Estimated by a model fitted to DFT

| formula | symmetry | system | functional | remark | result |
|---|---|---|---|---|---|
| ZnTe | - | +2 state of interstitially diffusing He, zinc-blende | estimated r2SCAN | - | migration enthalpy 0.74 eV |
| 3C-SiC | - | nearest-neighbor pair of a beryllium atom at an interstitial site and chlorine at a carbon site | ML-predicted HSE06 | - | binding energy (positive if they attract) (between neutral defects) 0.93 eV |
| crystalline InGaZnO4, with Ga and Zn ordered in rows | - | first-neighbour pair formed by As on the In sublattice and substitutional Al on the Zn site | ML-HSE06 | - | binding energy (positive if they attract) (Al_Zn(+1) + As_In(0) → Al_Zn–As_In(+1)) 0.08 eV |
| wurtzite GaN | P63mc | Ca_Ga-K_i pair | ML-predicted HSE06 | - | binding energy (positive if they attract) (Ca_Ga(-1) + K_i(+1) → Ca_Ga–K_i(0)) 0.64 eV |
| α-Al2O3 | - | W_Al-Li_i pair | estimated HSE06 | - | binding energy (positive if they attract) (W_Al(+3) + Li_i(+1) → W_Al–Li_i(+4)) -1.09 eV |
| cubic GaAs | - | Cd on Ga's site next to interstitial H | surrogate HSE06 | - | neutral-state association energy 2.06 eV |
| fluorite CeO2 | - | Si_O-Te_O complex | surrogate HSE06 | - | neutral-state association energy 1.31 eV |
| diamond cubic Si | Fd-3m | complex of a cobalt atom at an interstitial site and a Cr_i interstitial | ML-predicted HSE06 | - | energy lowering upon pairing, Co_i(+1) + Cr_i(+1) → Co_i–Cr_i(+2) -0.09 eV |
| m-ZrO2 | - | complex of Li in place of one Zr atom and a P atom occupying an O site | ML-predicted HSE06 | - | binding energy of the pair in charge state -2 1.75 eV |
| In0.5Ga0.5As, with In and Ga in alternate (001) planes (the real alloy is mostly random) | - | nearest-neighbor pair of a Zn_Ga substitution and a Sb atom occupying an In site | estimated HSE06 | - | pair binding energy (Sb_In(+2) + Zn_Ga(-1) → Sb_In–Zn_Ga(+1)) 0.52 eV |
| bixbyite In2O3 | Ia-3 | nearest-neighbor pair of selenium on the oxygen site and a nitrogen atom occupying an oxygen site | ML-estimated HSE06 | shallow levels aren't counted | transition level above valence band (+4/+3) 0.97 eV |
| β-Si3N4 | - | single Re atom replacing Si adjacent to one P atom in place of a host Si atom | ML-estimated HSE06 | shallow levels aren't counted | E(0/-1) − E_VBM 3.92 eV |
| β-Ga2O3 | C2/m | Ag on Ga's site next to Mo on Ga's site | surrogate HSE06 | shallow levels aren't counted | -1/-2 thermodynamic level (from VBM) 3.96 eV |
| BAs | - | Sr_B-V_B pair, q = -4, zinc-blende | ML-r2SCAN | - | migration energy 3.81 eV |
| bulk 2H-MoS2 | - | one F atom in an interstitial position in the first coordination shell of one As atom in place of a host S atom | ML-estimated HSE06 | - | complex binding energy with E_F at the conduction band's bottom -0.35 eV |
| WSe2 | P63/mmc | Hf migration by the interstitial mechanism, bulk 2H, charge +4 | estimated r2SCAN | - | migration energy 1.66 eV |